{"formula": "Mn10N7(10-1) slab", "sg": "C2/m", "xc": "ML-r2SCAN meta-GGA", "work function φ [eV]": 3.62}
{"formula": "Ba2Ni2Ge(01-12) slab", "sg": "R-3m", "xc": "ML-r2SCAN meta-GGA", "work function φ [eV]": 2.55}
{"formula": "Sr3Ge2N2(100) slab", "sg": "P21/m", "xc": "ML-r2SCAN meta-GGA", "work function φ [eV]": 3.00}
{"formula": "V4Ge2C(11-21) slab", "sg": "P-62m", "xc": "ML-r2SCAN meta-GGA", "work function φ [eV]": 4.36}
{"formula": "Zr4CoP(001) slab", "sg": "P4/mcc", "xc": "ML-r2SCAN meta-GGA", "work function φ [eV]": 4.04}
{"formula": "Ag4Zn3Ga(112) slab", "sg": "P4/mmm", "xc": "ML-r2SCAN meta-GGA", "work function φ [eV]": 4.53}
{"formula": "LiZr3Pd2N(112) slab", "sg": "P4/mmm", "xc": "ML-DFT (PBEsol)", "work function φ [eV]": 3.46}
{"formula": "Pd5Al2Si(041) slab", "sg": "Pbam", "xc": "ML-r2SCAN meta-GGA", "work function φ [eV]": 4.86}
{"formula": "Ba2Mg6In(001) slab", "sg": "C2/m", "xc": "ML-r2SCAN+rVV10", "work function φ [eV]": 2.87}
{"formula": "Hf2ZrTi2Cu5Ir5Al5(110) slab", "sg": "P4mm", "xc": "ML-r2SCAN meta-GGA", "work function φ [eV]": 4.43}
{"formula": "AuSi", "sg": "Cmcm", "case": "(130) surface", "xc": "ML-r2SCAN meta-GGA", "work function φ [eV]": 4.70}
{"formula": "Sr2PuZrN4(10-1) slab", "sg": "P2/m", "xc": "ML-r2SCAN meta-GGA", "work function φ [eV]": 2.32}
{"formula": "ErZrRuMn(110) slab", "sg": "F-43m", "xc": "ML-r2SCAN meta-GGA", "work function φ [eV]": 3.72}
{"formula": "As2Be3Zn(01-12) slab", "sg": "R-3m", "xc": "ML-r2SCAN+rVV10", "work function φ [eV]": 4.50}
{"formula": "CoMn3(111) slab", "sg": "C2/m", "xc": "ML-r2SCAN meta-GGA", "work function φ [eV]": 4.26}
{"formula": "Ba2MgZnAs4(112) slab", "sg": "I-4m2", "xc": "ML-r2SCAN+rVV10", "work function φ [eV]": 3.61}